Output of a DFT surrogate for possibly hypothetical materials (not first-principles results).

ML-r2SCAN shifted to the HSE06 gap predicts that Li4MgTi2Ag4Te8Se [P-1] has a photon energy at which the direct absorption coefficient reaches 10 μm⁻¹ of 2.27 eV.
ML-r2SCAN+rVV10 shifted to the HSE06 gap predicts that FrPbCl3 [Pmma] has a photon energy at which the direct absorption coefficient reaches 10 μm⁻¹ of 4.02 eV.
ML-r2SCAN+rVV10 shifted to the HSE06 gap predicts that C12H12CoS [R-3] has a photon energy at which the direct absorption coefficient reaches 10 μm⁻¹ of 3.24 eV.
ML-r2SCAN+rVV10 shifted to the HSE06 gap gives Cs2PtC2S6 [P-3] a photon energy at which the direct absorption coefficient reaches 10 μm⁻¹ of 2.58 eV.
ML-r2SCAN+U shifted to the HSE06 gap predicts that In2MoF5 [C2/c] has a photon energy at which the direct absorption coefficient reaches 10 μm⁻¹ of 3.04 eV.
ML-r2SCAN+rVV10 shifted to the HSE06 gap predicts that C6H10Cl2Se2 [P-1] has a photon energy at which the direct absorption coefficient reaches 10 μm⁻¹ of 4.50 eV.
ML-r2SCAN shifted to the HSE06 gap predicts that double perovskite Ba2YbOsO6 has a photon energy at which the direct absorption coefficient reaches 10 μm⁻¹ of 2.81 eV.
ML-r2SCAN shifted to the HSE06 gap gives Pm30CdN30S [R-3] a photon energy at which the direct absorption coefficient reaches 10 μm⁻¹ of 1.93 eV.
ML-r2SCAN+U+rVV10 shifted to the HSE06 gap predicts that Ge10H22CoF4O16P4 [P-1] has a photon energy at which the direct absorption coefficient reaches 10 μm⁻¹ of 5.76 eV.
ML-r2SCAN shifted to the HSE06 gap predicts that K2CsAlF6 [Fm-3m] has a photon energy at which the direct absorption coefficient reaches 10 μm⁻¹ of 10.00 eV.
ML-r2SCAN shifted to the HSE06 gap gives CsSiB3O7 [Pna21] a photon energy at which the direct absorption coefficient reaches 10 μm⁻¹ of 8.89 eV.
ML-r2SCAN+rVV10 shifted to the HSE06 gap predicts that Sr2ScInTe5 [Cmc21] has a photon energy at which the direct absorption coefficient reaches 10 μm⁻¹ of 2.44 eV.
ML-r2SCAN shifted to the HSE06 gap gives AgBSe2 [Imm2] a photon energy at which the direct absorption coefficient reaches 10 μm⁻¹ of 2.95 eV.
ML-r2SCAN+rVV10 shifted to the HSE06 gap predicts that C2H18S8O8P2 [P-1] has a photon energy at which the direct absorption coefficient reaches 10 μm⁻¹ of 4.67 eV.
ML-r2SCAN+rVV10 shifted to the HSE06 gap gives CsLi2Br2Cl [Cmcm] a photon energy at which the direct absorption coefficient reaches 10 μm⁻¹ of 6.93 eV.
ML-r2SCAN+rVV10 shifted to the HSE06 gap gives Li2Pr2MgH10 [P212121] a photon energy at which the direct absorption coefficient reaches 10 μm⁻¹ of 4.03 eV.